Estimates from a network trained on simulations for materials that may not exist:

Er2 O1 Ru6 Sc4 W1 in P-3m1
functional: ML-r2SCAN
shear modulus of elasticity: 79 GPa

Gd2 O2 S1 in P-3m1
functional: ML-r2SCAN
shear modulus of elasticity: 66 GPa